formula  space group  case  theory  remark  trap level Et − Ev (0/+) [eV]
Lu(SeO3)F  P2_1/m  N_O  ML-r2SCAN with HSE06 band edges  further charges may be stable  1.74
PtO2N2  R-3m  interstitial H  ML-r2SCAN+rVV10 with HSE06 band edges  further charges may be stable  2.15